A fitted model's guesses for known or invented materials:

We ran ML-DFT-r2SCAN on trigonal Al3 N2 Zr9 (space group P-3m1) and found that its c_v at 298 K is 0.333 kJ/(kg K).

When Cu3TaTe4 (space group P-43m) is calculated with ML-r2SCAN+rVV10, the c_v at 298 K is 0.215 kJ/(kg K).

We ran ML-r2SCAN+U on orthorhombic C2 Mg1 O7 Ta1 (space group P2_12_12_1) and found that its c_v at 298 K is 0.498 kJ/(kg K).

We ran ML-r2SCAN+rVV10 on ZnNiIn4S8 (space group Cm) and found that its c_v at 298 K is 0.376 kJ/(kg K).